formula & space group & functional & result \\
\hline
Ag$_2$MgSiS$_4$ & I-42m, No. 121 & ML-DFT-r2SCAN & ε$_{elec}$ from r2SCAN 5.27 \\
cuprous chromite & P6$_3$/mmc, No. 194 & ML-DFT-HSE06 & ε$_∞$ 5.58 \\
Cu$_2$ZnTiSe$_2$S$_2$ & Fmm2, No. 42 & ML-DFT-r2SCAN & ε$_∞$ 9.2 \\
Ba3Fe2Si4O14 & C2 & ML-r2SCAN+U and HSE06 & ε$_∞$ 3.10 \\
Fe3GePt2SO8 & P-3m1 & ML-r2SCANh & ε$_∞$ 5.56 \\
LiZnGa$_3$As$_4$ & P-42m, No. 111 & ML-DFT-r2SCAN & ε$_{elec}$ from r2SCAN 11.6 \\
C$_{19}$H$_{16}$N$_2$O$_2$S & P-1, No. 2 & ML-DFT-HSE06 & ε$_∞$ 3.09 \\
Rb$_2$CaTaO$_3$N & Pc, No. 7 & ML-DFT-r2SCAN & ε$_{elec}$ from r2SCAN 3.40 \\
Rb$_4$GeO$_4$ & P2$_1$/c, No. 14 & ML-DFT-HSE06 & ε$_∞$ 2.62 \\
Na$_3$CePu$_2$S$_6$ & C2/m, No. 12 & ML-DFT-HSE06 & ε$_∞$ 4.76 \\
Bi$_2$MgO$_4$ & C2/m, No. 12 & ML-DFT-r2SCAN & ε$_{elec}$ from r2SCAN 4.99 \\
SrAuO$_2$ & C2/m, No. 12 & ML-HSE06, on the structure from r2SCAN & electronic contribution to the relative permittivity at the HSE06 level 4.90 \\
Na$_2$AuAsS$_4$ & P-1, No. 2 & ML-DFT-r2SCAN & ε$_{elec}$ from r2SCAN 4.98 \\
Ce2Mg2Ti2S5O5 & Pbcn & ML-PBE0 & ε$_∞$ 7.08 \\
Bi$_{14}$Te$_5$O$_{36}$ & C2, No. 5 & ML-DFT-r2SCAN & ε$_{elec}$ from r2SCAN 5.36 \\
barium hexafluoropalladate & R-3, No. 148 & ML-DFT-r2SCAN & ε$_∞$ 2.93 \\